ML-r²SCAN gives La3Ru2Pd2Si4 [Immm] an E<sub>coh</sub> per atom of 5.65 eV per atom.